Machine-learning estimates, not calculations

compound	theory	remark	interface separation energy [J/m^2]
I4/mcm CoSn2(101) on P-6m2 WC(10-10)	surrogate r2SCAN+rVV10	-	2.42
tetragonal Ni2B(101) on top of orthorhombic ScAlN2(010) [wurtzite (10-10)]	surrogate r2SCAN+rVV10	this method failed a lab check: work of separation	2.71